A fitted model's guesses for known or invented materials:

Within ML-r2SCAN, Ga5AgS8 (F-43m) is found to have a static εr of 14.0.
Within ML-r2SCAN, SiO2/HfO2 (amorphous, oxide dipole layer with Ge/Zr = 50/50) (remark: a learned potential made the glass; this method failed a lab check; the HfO2 is largely crystalline) is found to have a ΔVT of -0.083 V.
Within ML-r2SCAN, ThCu2Pb2S5 (C2/m) is found to have a bulk modulus of 55 GPa.
Within ML-r2SCAN+rVV10 with HSE06 band edges, an aluminum substitutional on tin (Al_{Sn}) in SnMg2SiAs4 (I-4) (remark: further charges may be stable) is found to have a (0/−1) thermodynamic transition level above the valence band edge of 0.05 eV.